- Zr4IrAl [I422], (110) surface: ML-r²SCAN surface energy γ 1.87 J/m^2
- I41/amd In2S3(001) on Pnma BaSi2O5(100): ML-r2SCAN+rVV10 with HSE06 band edges valence band offset (In$_2$S$_3$ relative to BaSi$_2$O$_5$) 1.46 eV
- Bi2O(SO2)S [Cmme]: ML-r²SCAN ΔH$_f$ -0.97 eV/atom
- (10$\bar{1}$) SnGeSe$_2$ surface [Pm], from the bulk band edges: ML-HSE06 IP 4.54 eV
- ScNiTeO$_6$ [P4$_2$nm]: ML-HSE06 ε$_{inf}$ 5.37
- amorphous As5Se7Si4S84: ML-r2SCAN+D3 (remark: a learned potential made the glass) estimated E$_g$ excluding tail states 2.39 eV
- I41/amd Mo2N(001) on Pnma CaSc2O4(001): ML-r2SCAN+rVV10 with HSE06 band edges (remark: this method failed a lab check) barrier height Φ$_{Bn}$ 1.33 eV
- Zn$_4$RbSb$_3$ [P4/mmm]: ML-r²SCAN shear modulus μ 13.5 GPa
- Ga$_6$ZnScHf$_2$Ge$_2$ [P3m1]: ML-r²SCAN estimated E$_{gap}$ 0.00 eV
- NbPtSi in contact with InGaAs$_2$(110): ML-r²SCAN interfacial energy per unit area (γ$_{int}$) 1.19 J/m^2
- germanium(100) covered by barium zincate (01$\bar{1}$2), coincidence cell 3: ML-r2SCAN+rVV10 with HSE06 band edges valence band offset (BaZnO$_2$ relative to Ge) -2.87 eV
- MnZn7 [Fm-3m], (100) surface: ML-r²SCAN r²SCAN ΔE$_{ads}$(H) 0.00 eV
- tantalum aluminum lithium oxynitride glass (Ta$_{0.7}$Al$_{0.17}$Li$_{0.13}$O$_{0.75}$N$_{0.88}$): ML-r²SCAN (remark: a learned potential made the glass) low-frequency dielectric constant 21.5
- Ta3N4 [I-43d], (411) surface: ML-RPBE adsorption energy of OH calculated with the RPBE functional -1.90 eV
- Zr$_2$O$_3$S [P6$_3$/mmc]: ML-r2SCAN+rVV10, averaged at 300 K average hole effective mass 0.99 m₀
- GaSb/In0.8125Ga0.1875As0.1875P0.8125 on AlSb(001): ML-HSE06 + spin-orbit coupling (remark: this method failed a lab check) valence band offset (GaSb relative to In$_{0.8125}$Ga$_{0.1875}$As$_{0.1875}$P$_{0.8125}$) 0.62 eV
- Nb$_4$C$_3$N [P6$_3$/mmc]: ML-r²SCAN plasma energy ħω_p (r2SCAN) 3.96 eV
- Mg$_2$PN$_3$(100) covered by calcium iodide (0001): ML-r2SCAN+rVV10 with HSE06 band edges valence band offset (CaI$_2$ relative to Mg$_2$PN$_3$) -2.53 eV
- bismuth in contact with aluminum nitride (000$\bar{1}$): ML-r²SCAN interfacial energy per unit area (γ$_{int}$) 2.04 J/m^2
- InAsS4 [C2221]: ML-r2SCAN+rVV10 effective hole mass 1.35 m₀
- (11$\bar{2}$0) MnLi$_2$Na$_6$O$_6$ surface [R$\bar{3}$]: ML-r²SCAN surface energy γ 0.64 J/m^2
- chromium monosilicide in contact with silicon(001): ML-r2SCAN with HSE06 band edges (remark: this method failed a lab check) barrier height Φ$_{Bn}$ 0.59 eV
- Ba$_x$Ca$_{1-x}$ZrO$_3$ (x = 0.5)/barium zirconate interface, pseudomorphic on La$_{0.5}$Bi$_{0.5}$In$_{0.5}$Y$_{0.5}$O$_3$(001): an ML model of a dielectric-dependent hybrid + spin-orbit coupling (remark: this method failed a lab check) valence band offset (Ba$_{0.5}$Ca$_{0.5}$ZrO$_3$ relative to BaZrO$_3$) -0.11 eV
- Si$_2$Te$_6$W$_3$Se$_4$ [P1], at a temperature of 300 K: ML-r²SCAN lattice thermal conductivity κ$_{pure}$ of isotopically pure material 11.7 W/m-K